Estimates, from a fitted model

Columns: ML-estimated phonon thermal conductivity [W/m·K]; ML-estimated volume per atom [Å³]; ML-estimated θ_D [K]; ML-estimated shear modulus G [GPa]; ML-estimated coefficient of thermal conductivity [W/m·K]
ScCuP₂Ru₂: 5.0 14.02 387 87 8.2
La₉Ge₅Sb₃Te₂₃: 0.66 31.0 194 22.3 0.60
PrCu₂As₂: 2.63 18.26 278 40.1 11.6
LiP2: 3.59 18.10 438 25.5 3.42
CeCr4Sb12: 1.64 23.5 251 43.3 1.67
In₂FePt: 2.63 17.48 219 37.3 13.1
Ti3Cd5Se3S8: 1.29 22.1 236 21.8 0.80
B₃Pt: 29.0 9.03 456 102 34.3
rhombohedral In₀.₉Sc₀.₁F₃ (No. 167): 2.29 14.88 274 21.3 3.33
Ce₀.₇₂₈La₀.₁₈₂Fe₄Sb₁₁.₉₇: 1.44 22.3 303 58 1.85
cubic La₀.₈₆₃₃Er₀.₀₂₆₇Ru₄As₁₂.₀₂ (No. 204): 4.09 18.16 362 75 3.65
Na2Cd2Cu4Sn2Te9: 1.03 29.6 171 13.0 1.11
Nd₀.₈₅Fe₃.₆Os₀.₄Sb₁₂: 1.16 22.5 294 57 1.42
Ce4Sb2Sn: 2.00 31.2 192 29.2 1.10
rhombohedral SiPBi₃ (No. 148): 1.43 29.0 151 14.8 2.03
Cu₀.₅Ag₀.₅InTe₂: 2.01 31.1 175 16.8 1.87